Machine-learning estimates.

[ML-r²SCAN+D4] C2 Cl2 Zr3 (10-10) (space group P6_3/mmc): E_surf = 1.15 J/m2
[ML-DFT (r2SCAN)] Ag2 Au4 Ca1 (105) (space group I4/mmm): E_surf = 0.87 J/m2